Estimated by a model fitted to DFT

Within ML-HSE06, Br on O's site next to C on O's site in polar orthorhombic HfO2 is found to have a binding energy evaluated at the conduction band's bottom of 0.27 eV.